TiS$_{3}$(001) (P2$_{1}$/m)/Cu$_{2}$CdSiTe$_{4}$(001) (I$\bar{4}$2m) interface / ML-r2SCAN+rVV10 with HSE06 band edges / valence offset (film less substrate): -0.7 eV
film of a-Y$_{0.9}$La$_{0.1}$O$_{1.5}$ on Si / ML-r2SCAN with hybrid band edges, after melting in r2SCAN (remark: this method failed a lab check) / electron barrier: 1.6 eV
I4/mmm TiAl3(101) on F-43m InP(111)A, fit 2 / ML-r2SCAN+rVV10 (remark: this method failed a lab check) / work of separation: 2.4 J/m²
InAlAs$_{2}$(001)–NbGa$_{3}$ interface / ML-r²SCAN / interface energy: 1.1 J/m²
In$_{9}$La$_{20}$Sb$_{3}$C$_{32}$ [R$\bar{3}$m] / ML-r2SCAN+rVV10 / predicted band gap: 0.0 eV
Sr(111)/Nb$_{2}$O$_{5}$(110) (B-type pentoxide structure) / ML-r2SCAN+rVV10 with HSE06 band edges / electron barrier: 0.3 eV
KIn2Ga2Ag3Se8 [I-4] / ML-r²SCAN / hole mass: 0.8 m_e
LaZrSb2 [R-3m] / ML-r²SCAN / predicted band gap: 0.0 eV
SrCs$_{2}$P$_{4}$O$_{12}$ [P$\bar{1}$] / ML-r²SCAN / mean electron mass: 0.5 m_e
SSe [P1] / ML-r2SCAN and r2SCAN+rVV10 / static permittivity: 7
NaRhO$_{2}$(10$\bar{1}$4) (R$\bar{3}$m) covered by CaCd$_{2}$As$_{2}$(10$\bar{1}$1) (P$\bar{3}$m1) / ML-r2SCAN+rVV10 (remark: this method failed a lab check) / work of separation: 1.1 J/m²
Al$_{2}$La$_{2}$Ge$_{3}$ [C2/m] / ML-r2SCAN, quasi-harmonic to first order / mean linear thermal expansion at 300 K by r2SCAN: 11 10⁻⁶/K
PoO$_{2}$ (polonium dioxide) [I4/m] / ML-r²SCAN / mean electron mass: 0.5 m_e
BaBr$_{2}$(100) (Pnma)/GaAs(110) (F$\bar{4}$3m) interface / ML-r2SCAN+rVV10 with HSE06 band edges / valence offset (film less substrate): -2.8 eV
Sr5Nb2O10 [Cmc21], (010) surface, from the bulk band edges / ML-r²SCAN / ionization energy: 4.4 eV
fcc gold, dilute Si solute / ML-r²SCAN / heat of solution from its element: 1.0 eV